Estimates for ideal, clean interfaces

Fm-3m Ca(110) on Pm-3m Sc3InN(110)
functional: ML-r2SCAN+rVV10
work of separation: 1.41 J/m²